Output of a DFT surrogate for materials that may not exist

ordered AcHg0.5Cd0.5 in Fm-3m, (110)-oriented surface by ML-RPBE => adsorption energy of CO by RPBE -0.75 eV
PrBO3 in Pnma, (001)-oriented surface, from the bulk band edges by ML-HSE06 hybrid DFT (remark: 4f levels left out) => ionization energy 5.99 eV